Estimates from a network trained on simulations for materials that may not exist (not first-principles results):

C17H15ClO2S in P-1, #2 was studied in ML-r²SCAN+rVV10 shifted to the HSE06 gap, where its efficiency of an ideal solar cell 0.5 μm thick by direct absorption equals 0 %.
Within ML-r²SCAN+U+rVV10 shifted to the HSE06 gap, K4Tc4I9Br3O in P-1 is found to have an efficiency of an ideal solar cell 0.5 μm thick by direct absorption of 22 %.
Within ML-r²SCAN shifted to the HSE06 gap, Fr3Fe2H3S3O14 in P212121, #19 is found to have an efficiency of an ideal solar cell 0.5 μm thick by direct absorption of 0 %.
Within ML-r²SCAN+U shifted to the HSE06 gap, Mg(VO)2(IrO4)2 in C2, #5 is found to have an efficiency of an ideal solar cell 0.5 μm thick by direct absorption of 28 %.
CaMgBr4 in C2/c, #15 was studied in ML-r²SCAN shifted to the HSE06 gap, where its efficiency of an ideal solar cell 0.5 μm thick by direct absorption equals 0 %.
Within ML-r²SCAN+rVV10 shifted to the HSE06 gap, Cs2BeGeTe4 in Cc, #9 is found to have an efficiency of an ideal solar cell 0.5 μm thick by direct absorption of 21 %.
Within ML-r²SCAN+U+rVV10 shifted to the HSE06 gap, Mo2CCl8 in C2/c, #15 is found to have an efficiency of an ideal solar cell 0.5 μm thick by direct absorption of 11 %.
Within ML-r²SCAN+U shifted to the HSE06 gap, Y6ZnFe2W2O20 in P31m, #157 is found to have an efficiency of an ideal solar cell 0.5 μm thick by direct absorption of 22 %.
La4Ti3O8S4 in C2, #5 was studied in ML-r²SCAN shifted to the HSE06 gap, where its efficiency of an ideal solar cell 0.5 μm thick by direct absorption equals 8 %.
Within ML-r²SCAN shifted to the HSE06 gap+SOC, Ca3CeHfZnO8 in R-3, #148 is found to have an efficiency of an ideal solar cell 0.5 μm thick by direct absorption of 0 %.
KRbB3PH9 in R-3m, #166 was studied in ML-r²SCAN shifted to the HSE06 gap, where its efficiency of an ideal solar cell 0.5 μm thick by direct absorption equals 0 %.
Ag2Pd(PO2)4 in P21/c was studied in ML-r²SCAN shifted to the HSE06 gap, where its efficiency of an ideal solar cell 0.5 μm thick by direct absorption equals 2 %.